compound	space group	case	theory	remark	result
Re(0001) in contact with wolframite-type MgWO4(−111)	-	-	ML-r2SCAN+rVV10 with HSE06 band edges	-	Schottky barrier Φn 0.94 eV
Ta23.6Y7.9O63.7N4.8 glass	-	-	ML-r2SCAN with HSE06's shift	a learned potential made the glass; this method failed a lab check	predicted optical gap E_opt from Tauc extrapolation 4.25 eV
Sc-Rh-Cu compound Sc3RhCu2	P4/mmm, #123	-	ML-r²SCAN	-	E_f -0.53 eV/atom
CsSc2SbO6	R-3, #148	V(Cs) migration, ion charge: 2, path: the easiest	ML-r2SCAN on a learned potential's paths	-	diffusion barrier 0.92 eV
(3 1 -1) Sr2Ge3O8 surface	C2/m, #12	-	ML-r²SCAN	-	surface formation energy 0.66 J m⁻²
TaWCN	Cm, #8	-	ML-r²SCAN	-	predicted band-gap energy 0.00 eV
Si21.4Y9.6Mg5.9O63.1 glass	-	-	an ML model of a learned potential	-	density (d) 3.19 g/cm^3
Re3Hf/a-SiO2 stack	-	-	ML-r²SCAN	a learned potential made the glass; this method failed a lab check	effective metal work function 3.94 eV
monolayer SnS on AuIn2(111)	-	-	ML-r2SCAN+rVV10 with HSE06 band edges	this method failed a lab check	Schottky barrier Φn 0.83 eV
silver aluminum diselenide	I-42d, #122	Mg on the Ag site, optimal growth conditions for forming the defect	ML-r2SCAN with HSE06 band edges	further charges may be stable	defect formation energy E^f for a mid-gap Fermi level 0.47 eV
LaAlxY1−xO3 (x = 0.25)/PbZrO3 heterojunction (substrate: KTa0.5Sb0.5O3(001))	-	-	an ML model of a dielectric-dependent hybrid + SOC	this method failed a lab check	conduction band discontinuity ΔEc (positive if higher in PbZrO3) -2.73 eV
V3Si/AlGaAs2(110)	-	-	ML-r²SCAN	-	energy per unit interface area 1.10 J m⁻²
sodium beryllium strontium hydride Na2Be2Sr3H12	R-3, #148	(02-27) face	ML-r²SCAN	-	ionisation energy 5.10 eV
ordered Mo3Sn0.75Si0.25	Pmmm, #47	-	ML-r²SCAN	-	Drude plasma energy ħΩ_p 4.59 eV
LaxY1−xScO3 (x = 0.5)/KTaO3 heterojunction (substrate: SrTiO3(001))	-	-	an ML model of a dielectric-dependent hybrid + SOC	this method failed a lab check	conduction band discontinuity ΔEc (positive if higher in KTaO3) -2.78 eV
beryllium indium gallium arsenide Be3InGaAs4	P-1, #2	(1 0 -2) face, from the bulk band edges	ML-r2SCAN+rVV10	-	ionisation energy 4.86 eV
ordered ZnGe0.5Si0.5P2	I-4, #82	Co on the Zn site	ML-DD-RSH-CAM	further charges may be stable	(1-/0) charge transition level above the VBM 1.39 eV
AlNOF4	Pc	-	ML-r2SCAN+rVV10	-	E_f -2.46 eV/atom
Nb2CS2/monolayer BiOBr contact	-	-	ML-r2SCAN+rVV10 with HSE06 band edges	this method failed a lab check	Schottky barrier Φn 0.86 eV
Ni5B2Cu	I4/mcm, #140	-	ML-r2SCAN+rVV10	-	bulk modulus K 244 GPa
bilayer CuTe2Br	-	-	ML-r2SCAN+rVV10	this method failed a lab check	reversible work of separation per unit interface area 0.314 J m⁻²
Na2MgNiBi2O6	P-1, #2	-	ML-HSE	-	ε(0) 18.5
Fm-3m BaS(100) on I-42m Ag2BaGeS4(001)	-	-	ML-r2SCAN+rVV10 with HSE06 band edges	-	valence band discontinuity ΔEv (positive if higher in BaS) -0.60 eV
Pt7Cu on Si(110), with segregated Ga	-	-	ML-r2SCAN with HSE06 band edges	this method failed a lab check	Schottky barrier Φn 0.70 eV